Estimates for ideal, clean interfaces

Calculations on a CuTe (001) [Pmmn]/BaCu<sub>2</sub>S<sub>2</sub> (001) [Pnma] stack with estimated r2SCAN+rVV10 (remark: this method failed a lab check: work of separation) yield a work per unit area to separate the interface into two free surfaces of 0.57 J/m2. Calculations on Fm-3m Co(100) on Pm-3m Ni3Si(111) with estimated r2SCAN+rVV10 yield a work per unit area to separate the interface into two free surfaces of 4.27 J/m2. With estimated r2SCAN+rVV10, we obtain for a Pt<sub>2</sub>Si (101) [I4/mmm]/SrPd<sub>5</sub> (10-10) [P6/mmm] stack a work per unit area to separate the interface into two free surfaces of 3.14 J/m2. With estimated r2SCAN+rVV10, we obtain for Pm-3m ThRh3(111) on Cm ScAl3N4(010) [wurtzite (11-20)] (remark: this method failed a lab check: work of separation) a work per unit area to separate the interface into two free surfaces of 2.24 J/m2. Calculations on Cu (001)/LiCl (110) with estimated r2SCAN+rVV10 (remark: this method failed a lab check: a work of adhesion's change between two substrates) yield a reversible work per unit area to separate the interface into two free surfaces of 0.56 J/m2. With estimated r2SCAN+rVV10, we obtain for Sn (100)/BaWO<sub>4</sub> (001) (remark: this method failed a lab check: a work of adhesion's change between two substrates) a reversible work per unit area to separate the interface into two free surfaces of 0.33 J/m2. Calculations on a MoP (0001) [P-6m2]/KrF<sub>2</sub> (101) [I4/mmm] stack with estimated r2SCAN+rVV10 (remark: this method failed a lab check: work of separation) yield a work per unit area to separate the interface into two free surfaces of 5.1 J/m2. With estimated r2SCAN+rVV10, we obtain for C2/m Nb2Se(001) on P4/mbm Nb3B2(111) a work per unit area to separate the interface into two free surfaces of 2.96 J/m2. Calculations on a CuS (0001) [P6<sub>3</sub>/mmc]/ZrSi (001) [Cmcm] stack with estimated r2SCAN+rVV10 yield a work per unit area to separate the interface into two free surfaces of 2.14 J/m2. With estimated r2SCAN+rVV10, we obtain for a TaN (100) [Fm-3m]/Rb<sub>2</sub>Te (111) [Fm-3m] stack (remark: this method failed a lab check: work of separation) a work per unit area to separate the interface into two free surfaces of 0.26 J/m2. With estimated r2SCAN+rVV10, we obtain for a Cr<sub>2</sub>AlC (10-10) [P6<sub>3</sub>/mmc]/KCuO<sub>2</sub> (110) [Cmcm] stack (remark: this method failed a lab check: work of separation) a work per unit area to separate the interface into two free surfaces of 1.3 J/m2. Calculations on a Sn (110) [I4<sub>1</sub>/amd]/TmTl (110) [Pm-3m] stack with estimated r2SCAN+rVV10 yield a work per unit area to separate the interface into two free surfaces of 1.7 J/m2. With estimated r2SCAN+rVV10, we obtain for a Ti<sub>2</sub>O (10-10) [P-3m1]/Yb (100) [Fm-3m] stack a work per unit area to separate the interface into two free surfaces of 2.31 J/m2. With estimated r2SCAN+rVV10, we obtain for Fm-3m Ir(110) on I41md NbAs(001) a work per unit area to separate the interface into two free surfaces of 5.57 J/m2. Calculations on Pm-3m BaNbO3(100) on P-4m2 AlInP2(001) [zincblende (100)] with estimated r2SCAN+rVV10 (remark: this method failed a lab check: work of separation) yield a work per unit area to separate the interface into two free surfaces of 1.49 J/m2. With estimated r2SCAN+rVV10, we obtain for a HfPdSn (110) [F-43m]/BiAlO<sub>3</sub> (11-20) [R3c] stack a work per unit area to separate the interface into two free surfaces of 2.62 J/m2. Calculations on a LaMg (100) [Pm-3m]/Ti<sub>8</sub>C<sub>5</sub> (01-12) [R-3m] stack with estimated r2SCAN+rVV10 yield a work per unit area to separate the interface into two free surfaces of 1.83 J/m2. With estimated r2SCAN+rVV10, we obtain for P63mc MgTe(10-10) on P41212 TeO2(110) a work per unit area to separate the interface into two free surfaces of 0.65 J/m2. Calculations on a TaAs<sub>2</sub> (20-1) [C2/m]/Tc (10-11) [P6<sub>3</sub>/mmc] stack with estimated r2SCAN+rVV10 yield a work per unit area to separate the interface into two free surfaces of 3.68 J/m2. Calculations on an InTaO<sub>4</sub> (010) [P2/c]/MgV<sub>2</sub>O<sub>6</sub> (001) [C2/m] stack with estimated r2SCAN+rVV10 yield a work per unit area to separate the interface into two free surfaces of 1.05 J/m2. With estimated r2SCAN+rVV10, we obtain for a CuAl<sub>2</sub> (211) [I4/mcm]/CdS (110) [F-43m] stack (remark: this method failed a lab check: work of separation) a work per unit area to separate the interface into two free surfaces of 1.01 J/m2. With estimated r2SCAN+rVV10, we obtain for a LiO (10-10) [P6<sub>3</sub>/mmc]/KErS<sub>2</sub> (10-14) [R-3m] stack a work per unit area to separate the interface into two free surfaces of 0.67 J/m2. Calculations on P21/c Pd7Se2(001) on Pm-3m AuZn(110) with estimated r2SCAN+rVV10 yield a work per unit area to separate the interface into two free surfaces of 2.23 J/m2. Calculations on R-3c LaAlO3(11-20) on Pm-3m Sr3BiN(110) with estimated r2SCAN+rVV10 yield a work per unit area to separate the interface into two free surfaces of 1.02 J/m2. With estimated r2SCAN+rVV10, we obtain for Na (110)/B-terminated W<sub>2</sub>B (001) (remark: this method has passed no lab check, and failed one on pairs that react) a reversible work per unit area to separate the interface into two free surfaces of 1.6 J/m2. Calculations on a CoGa (111) [Pm-3m]/HfSiS (001) [P4/nmm] stack with estimated r2SCAN+rVV10 yield a work per unit area to separate the interface into two free surfaces of 1.82 J/m2. Calculations on R-3c AlF3(01-12) on Pcca BiGaO3(100) with estimated r2SCAN+rVV10 yield a work per unit area to separate the interface into two free surfaces of 1.2 J/m2. With estimated r2SCAN+rVV10, we obtain for P63/mmc TiSe(10-10) on Fd-3m PrPt2(111) a work per unit area to separate the interface into two free surfaces of 1.91 J/m2. Calculations on Sc (0001)/Mo-terminated Mo<sub>3</sub>Si (001) with estimated r2SCAN+rVV10 (remark: this method has passed no lab check, and failed one on pairs that react) yield a reversible work per unit area to separate the interface into two free surfaces of 3.56 J/m2. Calculations on I4/mcm CuAl2(211) on Fm-3m TbTe(100) with estimated r2SCAN+rVV10 yield a work per unit area to separate the interface into two free surfaces of 1.17 J/m2. With estimated r2SCAN+rVV10, we obtain for a CuAl<sub>2</sub> (211) [I4/mcm]/BaCu<sub>2</sub>S<sub>2</sub> (001) [Pnma] stack (remark: this method failed a lab check: work of separation) a work per unit area to separate the interface into two free surfaces of 2.15 J/m2. With estimated r2SCAN+rVV10, we obtain for a Bi<sub>4</sub>O<sub>7</sub> (010) [P-1]/KTbS<sub>2</sub> (0001) [R-3m] stack a work per unit area to separate the interface into two free surfaces of 0.95 J/m2.